{"compound": "Sc2GeTe4", "space_group": "Imma", "method": "ML-r²SCAN+rVV10", "mh* [m_0]": 0.37}
{"compound": "Pt₇Sb₇O₁₂H₁₀(101̄7) slab", "space_group": "No. 166", "method": "ML-r²SCAN+rVV10", "surface energy σ [J m-2]": 0.50}
{"compound": "interface of In₀.₅Ga₀.₅As₀.₉₃₇₅P₀.₀₆₂₅ with InAlAs (In content 87.5%), coherently strained to (001)-oriented InP", "method": "ML-HSE06 with spin–orbit coupling", "remark": "this method failed a lab check", "CBO (In₀.₈₇₅Al₀.₁₂₅As − In₀.₅Ga₀.₅As₀.₉₃₇₅P₀.₀₆₂₅) [eV]": -0.03}
{"compound": "Ca₃Ni₃Zn", "space_group": "No. 63", "method": "ML-r2SCAN meta-GGA", "compression modulus [GPa]": 61}
{"compound": "CaGa₇CoPt₇O₁₇", "space_group": "No. 166", "method": "ML-r2SCAN meta-GGA", "average linear thermal expansion coefficient at 300 K [×10⁻⁶ K⁻¹]": 6.1}
{"compound": "amorphous Fe53B37Si10", "method": "ML-r2SCAN meta-GGA", "remark": "a learned potential made the glass", "volumetric mass density [g/cm³]": 6.52}
{"compound": "C₈H₆N₆O₅", "space_group": "No. 2", "method": "ML-r²SCAN+rVV10", "heat of formation [eV/atom]": -0.10}
{"compound": "film of LaSi₂ on AlN(0001̄)", "method": "ML-r2SCAN meta-GGA", "specific interface energy γi [J m-2]": 1.42}
{"compound": "Si0.03125Ge0.96875/GaAs0.75Sb0.25 on InAs(001)", "method": "ML-HSE06 with spin–orbit coupling", "remark": "this method failed a lab check", "VBO (Si₀.₀₃₁₂₅Ge₀.₉₆₈₇₅ − GaAs₀.₇₅Sb₀.₂₅) [eV]": 0.34}
{"compound": "R32 Ni3Se2(11-20) on F-43m InAs(110)", "method": "ML-r²SCAN+rVV10", "remark": "this method failed a lab check", "work of separation [J m-2]": 1.23}
{"compound": "glassy CaC (atomic ratio Ca:C = 53:47)", "method": "ML-r2SCAN meta-GGA", "remark": "a learned potential made the glass; the modulus is about 15% above a fully relaxed glass's", "elastic modulus [GPa]": 33.1}
{"compound": "glassy Al–Si–O (21 at.% Al, 15.8 at.% Si and 63.2 at.% O)", "method": "ML-r²SCAN+rVV10", "remark": "a learned potential made the glass", "volumetric mass density [g/cm³]": 2.69}